# Output of a DFT surrogate (not calculations)

* a-HfSnOx (Hf:Sn = 74:26): ML-r²SCAN (remark: a learned potential made the glass) dielectric constant κ (static) 17.6
* amorphous Bi40Ba31Sr29 oxide: ML-r²SCAN (remark: a learned potential made the glass) dielectric constant κ (static) 15.1
* a-Ge–Si–Te (28 at.% Ge, 39 at.% Si and 33 at.% Te): ML-r²SCAN (remark: a learned potential made the glass) dielectric constant κ (static) 17.8
* a-Si-Sr-O-N (cation ratio Si:Sr = 85:15, N/(N+O) = 0.75): ML-r²SCAN (remark: a learned potential made the glass) dielectric constant κ (static) 9.0
* a-Si0.53La0.47Ox: ML-r²SCAN (remark: a learned potential made the glass) dielectric constant κ (static) 13.3
* a-Hf0.58B0.27Al0.15Ox: ML-r²SCAN (remark: a learned potential made the glass) dielectric constant κ (static) 13.3
* a-Ga0.56Zr0.23Ta0.21Ox: ML-r²SCAN (remark: a learned potential made the glass) dielectric constant κ (static) 15.2
* a-In0.39Sn0.33Nb0.28Ox: ML-r²SCAN (remark: a learned potential made the glass) dielectric constant κ (static) 17.3
* amorphous Hf48Si34Sc14Al4 oxide: ML-r²SCAN (remark: a learned potential made the glass) dielectric constant κ (static) 12.0
* a-Al-Zr-O-N (cation ratio Al:Zr = 72:28, N/(N+O) = 0.76): ML-r²SCAN (remark: a learned potential made the glass) dielectric constant κ (static) 15.5
* a-Zn0.44Ge0.41W0.15Ox: ML-r²SCAN (remark: a learned potential made the glass) dielectric constant κ (static) 10.3
* a-W–Te–Se (21 at.% W, 13 at.% Te and 66 at.% Se): ML-r²SCAN (remark: a learned potential made the glass) dielectric constant κ (static) 13.3